Machine-learning estimates, not calculations

| Compound | Functional | Remark | Interfacial work of separation [J/m2] |
|---|---|---|---|
| C2/m Ni3Sn4(20-1) on P4mm PbTiO3(100) | ML-predicted r2SCAN+rVV10 | this method failed a lab check: work of separation | 0.9 |
| Pna21 ZnCl2(110) on F-43m TiCoSb(110) | ML-predicted r2SCAN+rVV10 | - | 1 |
| β-DyH<sub>2</sub>(111)/CsCl-type TiRe(100) junction | ML-predicted r2SCAN+rVV10 | - | 2.9 |
| cubic BaSe(100)/tetragonal AuI(001) junction | ML-predicted r2SCAN+rVV10 | - | 0.3 |
| cubic Laves phase MgCu<sub>2</sub>(100)/cubic RuSi(110) junction | ML-predicted r2SCAN+rVV10 | this method failed a lab check: work of separation | 3 |
| anti-ThCr2Si2-type La<sub>2</sub>BiO<sub>2</sub>(101)/trigonal SnS<sub>2</sub>(0001) junction | ML-predicted r2SCAN+rVV10 | this method failed a lab check: work of separation | 1 |
| tetragonal MoSi<sub>2</sub>(001)/rhombohedral Ni<sub>3</sub>Se<sub>2</sub>(11-20) junction | ML-predicted r2SCAN+rVV10 | - | 3.9 |
| I-42d CuGaSe2(110) on Fm-3m CaS(100) | ML-predicted r2SCAN+rVV10 | - | 0.6 |
| Im-3m Na(100) on P21/m Ir4Si5(001) | ML-predicted r2SCAN+rVV10 | - | 1.4 |
| fcc Cu(110)/tetragonal Hf<sub>2</sub>Si(211) junction | ML-predicted r2SCAN+rVV10 | - | 3.5 |
| Fm-3m NdSe(100) on Fm-3m TiC(100) | ML-predicted r2SCAN+rVV10 | - | 1.6 |
| Pbcn Mo2C(111) on Fd-3m MgCu2(100) | ML-predicted r2SCAN+rVV10 | - | 3.5 |
| cubic Mg<sub>2</sub>Ge(111)/orthorhombic MoO<sub>3</sub>(100) junction | ML-predicted r2SCAN+rVV10 | - | 1.3 |
| D019 Ti<sub>3</sub>Al(0001)/cubic Laves phase MgCu<sub>2</sub>(111) junction | ML-predicted r2SCAN+rVV10 | - | 3.9 |
| anticotunnite Cs<sub>2</sub>S(100)/TiO<sub>2</sub>(112) (I4<sub>1</sub>/amd) junction | ML-predicted r2SCAN+rVV10 | - | 0.4 |
| hexagonal LaGa<sub>2</sub>(10-11)/trigonal Ti<sub>2</sub>O(0001) junction | ML-predicted r2SCAN+rVV10 | - | 2.9 |
| P4/mmm TaRu(111) on I41/amd NbBO4(110) | ML-predicted r2SCAN+rVV10 | this method failed a lab check: work of separation | 2.4 |
| tetragonal NbP(001)/TiO<sub>2</sub>(100) (P4<sub>2</sub>/mnm) junction | ML-predicted r2SCAN+rVV10 | this method failed a lab check: work of separation | 2.2 |
| cubic Pd<sub>3</sub>Sn(100)/orthorhombic YGe(001) junction | ML-predicted r2SCAN+rVV10 | - | 3.1 |
| P42/mnm MoO2(001) on Cmcm TiSi2(001) | ML-predicted r2SCAN+rVV10 | - | 2.1 |
| interface between V(110) and Sr<sub>2</sub>TiO<sub>4</sub>(001) | ML-predicted r2SCAN+rVV10 | this method failed a lab check: a work of adhesion's change between two substrates | 1.6 |
| cubic HfRu(100)/orthorhombic InGaN<sub>2</sub>(010) [wurtzite (10-10)] junction | ML-predicted r2SCAN+rVV10 | this method failed a lab check: work of separation | 3.3 |
| Pm-3m YbIn(100) on Fm-3m Cu(110) | ML-predicted r2SCAN+rVV10 | - | 3.2 |
| triclinic Nb<sub>2</sub>Se<sub>9</sub>(001)/defect chalcopyrite ZnAl<sub>2</sub>Te<sub>4</sub>(100) junction | ML-predicted r2SCAN+rVV10 | - | 0.2 |